At the ML-r2SCAN level, Ba5VN5 (Cmc21) shows an optical permittivity ε_opt of 7.03.
At the ML-r2SCAN level, Rb3Li2OsO6 (C2/m) shows a CBM effective mass of 3.6 m0.
At the ML-r2SCAN level, LiAg2VS4(112) surface (I-42m) (from the bulk band edges) shows a valence band maximum below the vacuum level of 6.03 eV.
According to ML-r2SCAN, Rh3GaO6(010) surface (Pnma) has a γ_surf of 1.78 J/m^2.
According to ML-r2SCAN, Sr6Au3Zn (P21/m) has an estimated bandgap energy of 0.00 eV.
At the ML-r2SCAN level, Li3Nd3Te2Se12 (Ia-3d) shows an isotopically pure average lattice thermal conductivity at 300 K (r2SCAN, BTE) of 1.35 W/m·K.
At the ML model of the study of a defect (r2SCAN+rVV10, against HSE06's band edges, with one trapped carrier's self-interaction removed) level, a N_S center in CdZn2Be2S5 (C2) (remark: further charges may be stable) shows an energy of formation of the defect with the Fermi energy at the gap centre, in the growth limit that favours it of 1.69 eV.
At the ML-r2SCAN level, Ta6Ni40Mo3W9 (Fm-3m) shows a bulk elastic modulus of 271 GPa.
At the ML-r2SCAN+rVV10 level, monolayer InSe on Ti(10-11) shows a W_ad (unrelaxed) of 5.21 J/m^2.
At the ML-r2SCAN level, Ti2FeO2PdIn2 (P-4m2) shows an ω_p of 2.73 eV.
According to ML-r2SCAN+rVV10, BaSrTe2 (P21/m) (temperature: 300) has an isotopically pure average lattice thermal conductivity at 300 K (r2SCAN, BTE) of 4.9 W/m·K.
At the ML-r2SCAN level, La3NbO4Se3 (Pna21) shows an effective mass (holes) of 1.64 m0.
At the ML-r2SCAN+U level, La2U2O7 (Fd-3m) shows an effective mass (holes) of 5.6 m0.
According to an ML model of a dielectric-dependent hybrid with spin–orbit coupling, a PbZrxTi1−xO3 (x = 0.75)/SrHfO3 heterostructure grown on Ba0.5Pb0.5SnO3(001) (remark: this method failed a lab check) has an E_v(PbZr0.75Ti0.25O3) - E_v(SrHfO3) of 1.24 eV.
According to ML-r2SCAN+rVV10, Nb3AuBr2Cl6O4 (P-1) (remark: without LO-TO splitting) has an ω_max(Γ) of 849 cm-1.
According to ML-RPBE, the (100) surface of Cu5ZnSb (P4/mmm) has a RPBE-calculated oxygen adsorption energy ΔE_O* of 0.69 eV.
According to ML-r2SCAN with HSE06 band edges, an Al_Nb center in NaNbO3 (Pc) (remark: further charges may be stable) has a (0/-1) acceptor level above the valence band of 1.27 eV.
At the ML-r2SCAN+rVV10 with HSE06 band edges level, cubic YbIn(110)/monoclinic Zn3Mo2O9(001) (remark: this method failed a lab check) shows an n-type barrier height of 0.69 eV.
At the ML-r2SCAN level, CaBi2SiO6(301) surface (P21) (from the bulk band edges) shows a valence band maximum below the vacuum level of 6.12 eV.
According to ML-r2SCAN+rVV10, amorphous Sb85Zn15 oxide (remark: a learned potential made the glass) has a tensile modulus of 82 GPa.
According to ML-r2SCAN+rVV10, UPd2Au (Pnma) has a G-modulus of 39.0 GPa.
At the ML-HSE06 with spin–orbit coupling level, GaAs0.4375Sb0.5625/In0.9375Ga0.0625P0.9375Sb0.0625 on InP(110) (remark: this method failed a lab check) shows an E_v(GaAs0.4375Sb0.5625) - E_v(In0.9375Ga0.0625P0.9375Sb0.0625) of 0.70 eV.
According to ML-r2SCAN+rVV10 with HSE06 band edges, single-layer MoS2 in contact with Cr(100) (remark: this method failed a lab check) has an n-type barrier height of 0.99 eV.
According to ML-r2SCAN+rVV10 with HSE06 band edges, the trigonal MgI2(0001)/tetragonal TeO2(110) heterointerface, coincidence cell 2 has an E_v(MgI2) - E_v(TeO2) of -0.41 eV.
At the ML-r2SCAN level, amorphous TaSbSe (atomic ratio Ta:Sb:Se = 23:25:52) (remark: a learned potential made the glass) shows a static dielectric constant of 22.1.
According to ML-r2SCAN, the (011) surface of Eu3GeS2 (Cmcm) has an E_vac − E_F of 2.61 eV.
At the ML-r2SCAN with HSE06 band edges level, the CdTe(110)/InBi interface (remark: this method failed a lab check) shows an n-type barrier height of 0.32 eV.
At the ML-r2SCAN level, YLuAl3Ga3O12 (C2) shows an optical permittivity ε_opt of 3.63.
According to ML-r2SCAN, Hf2Fe9GeH6 (P21/m) has a G-modulus of 65 GPa.
At the ML-r2SCAN+rVV10 level, Ba4BiSe2 (I41/amd) shows an ω_p of 1.06 eV.
According to ML-r2SCAN, NH4InI3 (Pmm2) has a bulk elastic modulus of 11.3 GPa.
At the ML-r2SCAN level, P in Ni at 650 K shows a grain boundary segregation free energy of -1.03 eV.